Surrogate-model predictions for real and hypothetical materials (not simulated directly):

CaTiSiO5 (space group C2/c), interstitial H by ML-HSE (remark: further charges may be stable) → transition level above valence band (+1/0) 4.01 eV
Cr3Nb deposited on HfSiO4 by ML-r²SCAN (remark: a learned potential made the glass; this method failed a lab check) → effective work function 4.11 eV